# A fitted model's guesses for known or invented materials

Calculations on a fluorine substitutional on tellurium in C12H12N2Te2 (P-1) with ML-r2SCAN+rVV10 with HSE06 band edges (remark: further charges may be stable) yield a transition level above valence band (+1/0) of 0.77 eV.

With ML-r2SCAN+rVV10 with HSE06 band edges, we obtain for a hydrogen interstitial in WO(P2O7) (C2/m) (remark: further charges may be stable) a transition level above valence band (+1/0) of 2.63 eV.

With ML-DD-RSH-CAM, we obtain for a chlorine substitutional on selenium in Ba3P2Se8 (P21/c) (remark: further charges may be stable) a transition level above valence band (+1/0) of 1.35 eV.

With ML-hybrid DFT (HSE06), we obtain for S vacancy in Gd2O2S (P-3m1) (remark: further charges may be stable) a transition level above valence band (+1/0) of 3.01 eV.

With ML-r2SCAN with HSE06 band edges, we obtain for a native platinum interstitial in Nb2Pt3Se8 (Pbam) (remark: further charges may be stable) a transition level above valence band (+1/0) of 0.55 eV.

With ML-r2SCAN with HSE06 band edges, we obtain for a native oxygen interstitial in Sr2P6Ru4RhO24 (C2/m) (remark: further charges may be stable) a transition level above valence band (+1/0) of 0.53 eV.

With ML-r2SCAN with HSE06 band edges, we obtain for a phosphorus substitutional on silicon in yttrium pyrosilicate (C2/m) (remark: further charges may be stable) a transition level above valence band (+1/0) of 5.56 eV.

With ML-DD-RSH-CAM, we obtain for a silicon substitutional on gallium in InGa7As8 (F-43m) (remark: further charges may be stable) a transition level above valence band (+1/0) of 1.18 eV.

With ML-hybrid DFT (HSE06), we obtain for a chlorine substitutional on oxygen in Sr2In2O5 (C2/m) (remark: further charges may be stable) a transition level above valence band (+1/0) of 3.04 eV.

With ML-hybrid DFT (HSE06), we obtain for F on Se's site in Ba2SeF2 (I4/mmm) (remark: further charges may be stable) a transition level above valence band (+1/0) of 2.88 eV.

With ML-r2SCAN with HSE06 band edges, we obtain for Sr on Ag's site in AgCd2AlO4 (I-42m) (remark: further charges may be stable) a transition level above valence band (+1/0) of 1.31 eV.

With ML-DD-RSH-CAM, we obtain for an yttrium substitutional on cadmium in Mg2Cd3Se5 (I-4m2) (remark: further charges may be stable) a transition level above valence band (+1/0) of 2.83 eV.

Calculations on interstitial H in Sr4O(SeO3)Se2 (Pm) with ML-r2SCAN with HSE06 band edges (remark: further charges may be stable) yield a transition level above valence band (+1/0) of 2.27 eV.

Calculations on a chlorine substitutional on oxygen in Li2TaNbO6 (R3) with ML-hybrid DFT (HSE06) (remark: further charges may be stable) yield a transition level above valence band (+1/0) of 4.35 eV.

With ML-hybrid DFT (HSE06), we obtain for Zr on Sc's site in YScO3 (Pnma) (remark: further charges may be stable) a transition level above valence band (+1/0) of 5.52 eV.

With ML-DD-RSH-CAM, we obtain for a fluorine vacancy in In(BF4)3 (P63/m) (remark: further charges may be stable) a transition level above valence band (+1/0) of 8.97 eV.

With ML-hybrid DFT (HSE06), we obtain for a fluorine substitutional on selenium in Bi2Se2S (Pnma) (remark: further charges may be stable) a transition level above valence band (+1/0) of 1.57 eV.

With ML-r2SCAN+rVV10 with HSE06 band edges, we obtain for antisite tantalum on the silver sublattice in Ag3TaTe4 (P-43m) (remark: further charges may be stable) a transition level above valence band (+1/0) of 0.59 eV.

With ML-hybrid DFT (HSE06), we obtain for a tungsten substitutional on niobium in niobium(V) oxide (C2/m) (remark: further charges may be stable) a transition level above valence band (+1/0) of 3.22 eV.

With ML-r2SCAN+rVV10 with HSE06 band edges, we obtain for a bromine vacancy in Mg2BrCl3 (R-3m) (remark: further charges may be stable) a transition level above valence band (+1/0) of 4.48 eV.

Calculations on a fluorine substitutional on tellurium in gallium(II) telluride (P63/mmc) with ML-r2SCAN+rVV10 with HSE06 band edges (remark: further charges may be stable) yield a transition level above valence band (+1/0) of 0.18 eV.

Calculations on La vacancy in La7Er7LuGa3O27 (I-4m2) with ML-r2SCAN with HSE06 band edges (remark: further charges may be stable; 4f levels left out) yield a transition level above valence band (+1/0) of 0.88 eV.

With ML-hybrid DFT (HSE06), we obtain for a hydrogen interstitial in Si2OS3 (P2) (remark: further charges may be stable) a transition level above valence band (+1/0) of 2.74 eV.

With ML-hybrid DFT (HSE06), we obtain for K vacancy in K3YPu2Te6 (C2/m) (remark: further charges may be stable) a transition level above valence band (+1/0) of 0.07 eV.

Calculations on interstitial H in Sr5V3O12F (P63/m) with ML-hybrid DFT (HSE06) (remark: further charges may be stable) yield a transition level above valence band (+1/0) of 3.81 eV.

Calculations on a strontium substitutional on sodium in K6Na3GaSb4 (P63/mmc) with ML-r2SCAN+rVV10 with HSE06 band edges (remark: further charges may be stable) yield a transition level above valence band (+1/0) of 1.27 eV.

With ML-hybrid DFT (HSE06), we obtain for a silicon substitutional on indium in Ga3InP4 (P-43m) (remark: further charges may be stable) a transition level above valence band (+1/0) of 2.07 eV.

Calculations on a chromium substitutional on zinc in HgZnSe2 (Pna21) with ML-r2SCAN+rVV10 with HSE06 band edges (remark: further charges may be stable) yield a transition level above valence band (+1/0) of 0.69 eV.

Calculations on a native oxygen interstitial in AmVO4 (P21/c) with ML-r2SCAN with HSE06 band edges (remark: further charges may be stable) yield a transition level above valence band (+1/0) of 0.74 eV.

With ML-r2SCAN with HSE06 band edges, we obtain for a palladium substitutional on bismuth in Bi2Si2O7 (C2/m) (remark: further charges may be stable) a transition level above valence band (+1/0) of 0.59 eV.

Calculations on a phosphorus substitutional on silicon in Ba5Si2N6 (P212121) with ML-r2SCAN with HSE06 band edges (remark: further charges may be stable) yield a transition level above valence band (+1/0) of 2.38 eV.

With ML-r2SCAN with HSE06 band edges, we obtain for Br on O's site in LaV2O6(IO3) (Pbcm) (remark: further charges may be stable) a transition level above valence band (+1/0) of 2.79 eV.